Surrogate-model predictions

Formula  Space group  Case  Functional  Result
rutile germanium(IV) oxide  -  Na_Ge-Sc_Ge complex  estimated HSE06  binding energy (positive if they attract) (Na_Ge(-2) + Sc_Ge(-1) → Na_Ge–Sc_Ge(-3)) -0.34 eV
molybdenite (moly disulfide)  No. 194  Ba_Mo-Vac_S complex  ML-estimated HSE06  binding energy (positive if they attract) (Ba_Mo(-1) + v_S(0) → Ba_Mo–v_S(-1)) 1.51 eV
cubic boron monoarsenide  No. 216  Al_B-Zr_B complex  ML-predicted HSE06  binding energy (positive if they attract) (Al_B(0) + Zr_B(+1) → Al_B–Zr_B(+1)) -0.04 eV
cubic indium monophosphide  No. 216  O_P-F_i complex  ML-HSE06  binding energy (positive if they attract) (O_P(+1) + F_i(-1) → O_P–F_i(0)) 1.23 eV
α-tin(II) oxide  No. 129  B_Sn-In_Sn complex  ML-HSE06  binding energy (positive if they attract) (B_Sn(+1) + In_Sn(-1) → B_Sn–In_Sn(0)) 0.39 eV
2H-tungsten(IV) selenide  No. 194  C_Se-Cl_i complex  ML-HSE06  binding energy (positive if they attract) (C_Se(0) + Cl_i(+1) → C_Se–Cl_i(+1)) 1.1 eV
rhombohedral LaAlO3  R-3c  Ta on Al's site next to interstitial H  ML-predicted HSE06  binding energy (positive if they attract) (Fermi level at the valence band's top) -0.17 eV
zinc-blende boron nitride  -  Li_B-Sc_B complex  surrogate HSE06  binding energy (positive if they attract) (Li_B(+1) + Sc_B(0) → Li_B–Sc_B(+1)) 0.93 eV
β-Ga2O3  C2/m  Sn on Ga's site next to interstitial Ga  ML-estimated HSE06  binding energy (positive if they attract) (between neutral defects) -0.23 eV
3C-carborundum  No. 216  As_Si-S_C complex  ML-predicted HSE06  binding energy (positive if they attract) (Fermi level at mid-gap) -1.55 eV
zinc-blende cadmium(II) telluride  No. 216  As_Te-I_Te complex  ML-estimated HSE06  binding energy (positive if they attract) (As_Te(-1) + I_Te(+1) → As_Te–I_Te(0)) 0.37 eV
diamond cubic Si  Fd-3m  Au on Si's site next to Au on Si's site  estimated HSE06  binding energy (positive if they attract) (Au_Si(-1) + Au_Si(0) → Au_Si–Au_Si(-1)) 1.57 eV
CaF2  Fm-3m  N on F's site next to interstitial O  estimated HSE06  binding energy (positive if they attract) (N_F(+2) + O_i(0) → N_F–O_i(+2)) 2.53 eV
α-Al2O3  R-3c  C on Al's site next to Mo on Al's site  estimated HSE06  binding energy (positive if they attract) (C_Al(+1) + Mo_Al(0) → C_Al–Mo_Al(+1)) 1.05 eV
monoclinic hafnium(IV) oxide  -  F_O-Cr_i complex  estimated HSE06  binding energy (positive if they attract) (between neutral defects) 1.18 eV
wurtzite gallium mononitride  No. 186  B_Ga-Cu_Ga complex  ML-estimated HSE06  binding energy (positive if they attract) (between neutral defects) 0.31 eV
hexagonal La2O3  P-3m1  Cl on O's site next to Sc on La's site  surrogate HSE06  binding energy (positive if they attract) (Fermi level at mid-gap) 0.69 eV
zinc-blende gallium monophosphide  No. 216  C_Ga-Y_Ga complex  ML-predicted HSE06  binding energy (positive if they attract) (C_Ga(+1) + Y_Ga(0) → C_Ga–Y_Ga(+1)) 0.46 eV
monoclinic zirconium(IV) oxide  No. 14  Ga_Zr-Co_i complex  ML-estimated HSE06  binding energy (positive if they attract) (Fermi level at the conduction band's bottom) 0.66 eV
InGaZnO4 (indium gallium zinc oxide)  No. 10  Ca_Zn-Cd_Zn complex, modeled as an ordered alloy  ML-HSE06  binding energy (positive if they attract) (Ca_Zn(0) + Cd_Zn(+1) → Ca_Zn–Cd_Zn(+1)) 0.07 eV
bixbyite diindium trioxide  -  Zr_In-Mn_i complex  ML-predicted HSE06  binding energy (positive if they attract) (Fermi level at the conduction band's bottom) 0.05 eV
2H-tungsten(IV) sulfide  -  Sr_W-Na_i complex  ML-predicted HSE06  binding energy (positive if they attract) (Sr_W(-2) + Na_i(+1) → Sr_W–Na_i(-1)) 1.01 eV
α-beryllium monoxide  -  Cl_O-Cu_i complex  ML-HSE06  binding energy (positive if they attract) (Cl_O(+1) + Cu_i(-1) → Cl_O–Cu_i(0)) 2.05 eV
diamond-cubic germanium  -  Bi_Ge-Te_Ge complex  ML-HSE06  binding energy (positive if they attract) (Bi_Ge(+1) + Te_Ge(+2) + 2 e⁻ → Bi_Ge–Te_Ge(+1)) 0.33 eV
quartz (silicon(IV) oxide)  No. 154  Br_O-K_i complex  ML-predicted HSE06  binding energy (positive if they attract) (Br_O(+1) + K_i(+1) → Br_O–K_i(+2)) -0.89 eV
HfZrO4 (hafnium zirconate)  No. 7  In_Hf-Na_Zr complex, modeled as an ordered alloy  estimated HSE06  binding energy (positive if they attract) (In_Hf(-1) + Na_Zr(0) → In_Hf–Na_Zr(-1)) 0.53 eV
anatase TiO2  I41/amd  Si on O's site next to interstitial N  ML-predicted HSE06  binding energy (positive if they attract) (between neutral defects) 2.07 eV
Cu2O (red copper oxide)  No. 224  Ge_Cu-Li_i complex  surrogate HSE06  binding energy (positive if they attract) (Ge_Cu(0) + Li_i(+1) → Ge_Cu–Li_i(+1)) 0.11 eV
zinc-blende gallium monoarsenide  -  Be_Ga-Sc_Ga complex  ML-predicted HSE06  binding energy (positive if they attract) (between neutral defects) 0.03 eV
2H-aluminium nitride  -  Cl_N-Ni_i complex  estimated HSE06  binding energy (positive if they attract) (Cl_N(+2) + Ni_i(0) → Cl_N–Ni_i(+2)) 0.23 eV
β-trisilicon tetranitride  -  Hf_Si-Vac_Si complex  estimated HSE06  binding energy (positive if they attract) (Fermi level at the valence band's top) 1.46 eV
C  Fd-3m  As on C's site next to interstitial N  surrogate HSE06  binding energy (positive if they attract) (Fermi level at the valence band's top) -0.88 eV